Estimated by a model fitted to DFT

tetragonal ScVO4 (100) with a trigonal HfTe2 (0001) overlayer by ML-estimated r2SCAN+rVV10 (remark: this method failed a lab check: work of separation) -> work of interfacial separation 0.31 J/m2
pyrochlore La2Zr2O7 (110) with a B2 TiTc (110) overlayer by ML-estimated r2SCAN+rVV10 (remark: this method failed a lab check: work of separation) -> work of interfacial separation 1.32 J/m2
cubic ZrO2 (111) with an orthorhombic SrCaGe (001) overlayer by ML-estimated r2SCAN+rVV10 -> work of interfacial separation 0.82 J/m2
P63/mmc Ti(10-11) on R-3m TlBiS2(01-12) by ML-estimated r2SCAN+rVV10 (remark: this method failed a lab check: work of separation) -> work of interfacial separation 2.93 J/m2
monoclinic ZrO2 (110) with a CsCl-type TbZn (100) overlayer by ML-estimated r2SCAN+rVV10 (remark: this method failed a lab check: work of separation) -> work of interfacial separation 2.13 J/m2
PbFCl-type LaSF (001) with a rock-salt NdSb (100) overlayer by ML-estimated r2SCAN+rVV10 (remark: this method failed a lab check: work of separation) -> work of interfacial separation 0.56 J/m2
hexagonal NbN (10-10) with a L10 NbIr (100) overlayer by ML-estimated r2SCAN+rVV10 -> work of interfacial separation 4.1 J/m2
hexagonal TiB2 (10-12) with a fcc Pd (100) overlayer by ML-estimated r2SCAN+rVV10 -> work of interfacial separation 4.67 J/m2
hexagonal Ho (0001) with a NaTl-type LiGa (100) overlayer by ML-estimated r2SCAN+rVV10 -> work of interfacial separation 2.24 J/m2
Pm-3m VRh3(111) on Pnma Cr3C(010) by ML-estimated r2SCAN+rVV10 -> work of interfacial separation 5.78 J/m2
P63/mmc Er(0001) on P63/mmc Os(0001) by ML-estimated r2SCAN+rVV10 -> work of interfacial separation 4.38 J/m2
orthorhombic Pd2B (101) with a L10 NbIr (100) overlayer by ML-estimated r2SCAN+rVV10 -> work of interfacial separation 4.38 J/m2
tetragonal Nb5Si3 (110) with a MAX-phase Zr2InN (0001) overlayer by ML-estimated r2SCAN+rVV10 -> work of interfacial separation 3.82 J/m2
I4/mcm BaTe2(112) on Fm-3m RbBr(110) by ML-estimated r2SCAN+rVV10 -> work of interfacial separation 0.59 J/m2
orthorhombic Ca2Si (100) with an orthorhombic Rb2PtS2 (001) overlayer by ML-estimated r2SCAN+rVV10 -> work of interfacial separation 0.73 J/m2
defect chalcopyrite ZnAl2Se4 (100) with a cubic TiRu (100) overlayer by ML-estimated r2SCAN+rVV10 (remark: this method failed a lab check: work of separation) -> work of interfacial separation 1.75 J/m2
I4/m Nb4N5(100) on Cmcm ZrSi(010) by ML-estimated r2SCAN+rVV10 -> work of interfacial separation 1.97 J/m2
CsCl-type TmTl (100) with an antiperovskite Ti3InN (100) overlayer by ML-estimated r2SCAN+rVV10 -> work of interfacial separation 2.68 J/m2
orthorhombic Hf3AlN (001) with a monoclinic Co2Al9 (001) overlayer by ML-estimated r2SCAN+rVV10 -> work of interfacial separation 3.16 J/m2
tetragonal Sr2Nb5O9 (001) with an orthorhombic AuSn4 (110) overlayer by ML-estimated r2SCAN+rVV10 -> work of interfacial separation 0.96 J/m2
orthorhombic TiSi (001) with a L10 NbIr (101) overlayer by ML-estimated r2SCAN+rVV10 -> work of interfacial separation 3.84 J/m2
tetragonal BaTe3 (100) with a tetragonal Zr2Ni (110) overlayer by ML-estimated r2SCAN+rVV10 (remark: this method failed a lab check: work of separation) -> work of interfacial separation 3.03 J/m2
cubic KCl (100) with a hexagonal Mo2GaC (10-10) overlayer by ML-estimated r2SCAN+rVV10 (remark: this method failed a lab check: work of separation) -> work of interfacial separation 0.28 J/m2
hexagonal V2AlC (0001) with a tetragonal NbAs (001) overlayer by ML-estimated r2SCAN+rVV10 -> work of interfacial separation 4.83 J/m2
tetragonal Ba2Nb5O9 (001) with an AlB2-type YSi2 (11-20) overlayer by ML-estimated r2SCAN+rVV10 -> work of interfacial separation 1.22 J/m2
cubic ScSb (100) with a trigonal Ta2C (01-11) overlayer by ML-estimated r2SCAN+rVV10 -> work of interfacial separation 2.21 J/m2
tetragonal SrCu2O2 (100) with a hexagonal Ti3Se4 (10-10) overlayer by ML-estimated r2SCAN+rVV10 (remark: this method failed a lab check: work of separation) -> work of interfacial separation 1.53 J/m2
fluorite CaF2 (110) with a P-AuBr (001) overlayer by ML-estimated r2SCAN+rVV10 -> work of interfacial separation 0.2 J/m2
cubic AlP (111)A with a trigonal BaMg2As2 (0001) overlayer by ML-estimated r2SCAN+rVV10 -> work of interfacial separation 1.17 J/m2
tetragonal Nb3B2 (100) with a tetragonal Ni3P (110) overlayer by ML-estimated r2SCAN+rVV10 -> work of interfacial separation 3.91 J/m2
Im-3m Cs(100) on Immm V3B4(110) by ML-estimated r2SCAN+rVV10 -> work of interfacial separation 1.21 J/m2
Au(001) on PtSi(210) (MnP structure) by ML-estimated r2SCAN+rVV10 (remark: this method has passed no lab check, and failed one on pairs that react) -> work of separation (WoS) 2.34 J/m2